Estimated by a model fitted to DFT

tetragonal Hf2Si(101) on top of β′-NbRu(101) by ML-estimated r²SCAN+rVV10 => interface separation energy 4.28 J m-2
cubic LaS(100) on top of hexagonal WSe2(0001) by ML-estimated r²SCAN+rVV10 (remark: this method failed a lab check: work of separation) => interface separation energy 0.81 J m-2
bcc Mo(111) on top of hexagonal CdSe(0001)B by ML-estimated r²SCAN+rVV10 (remark: this method failed a lab check: work of separation) => interface separation energy 2.6 J m-2
F-43m GaAs(100) on Pnma CaSnO3(010) by ML-estimated r²SCAN+rVV10 => interface separation energy 1.56 J m-2
rhombohedral Ni3C(01-12) on top of tetragonal Sn(101) by ML-estimated r²SCAN+rVV10 => interface separation energy 3.17 J m-2
orthorhombic Pd7Se4(010) on top of trigonal Pr2O2Se(0001) by ML-estimated r²SCAN+rVV10 (remark: this method failed a lab check: work of separation) => interface separation energy 1.11 J m-2
trigonal Zr5Te6(11-20) on top of cubic CdS(110) by ML-estimated r²SCAN+rVV10 (remark: this method failed a lab check: work of separation) => interface separation energy 1.01 J m-2
tetragonal MoSi2(101) on top of cubic SrS(100) by ML-estimated r²SCAN+rVV10 (remark: this method failed a lab check: work of separation) => interface separation energy 0.9 J m-2
hexagonal WN(0001) on top of cubic MgTe2(100) by ML-estimated r²SCAN+rVV10 (remark: this method failed a lab check: work of separation) => interface separation energy 2.11 J m-2
bcc Nb(100) on top of aragonite-type NdBO3(101) by ML-estimated r²SCAN+rVV10 (remark: this method failed a lab check: work of separation) => interface separation energy 1.32 J m-2
P21/c MoO2(10-1) on P-62m Pd2Ge(11-21) by ML-estimated r²SCAN+rVV10 => interface separation energy 1.25 J m-2
monoclinic Nb2Se(001) on top of cubic ZrO2(111) by ML-estimated r²SCAN+rVV10 (remark: this method failed a lab check: work of separation) => interface separation energy 0.88 J m-2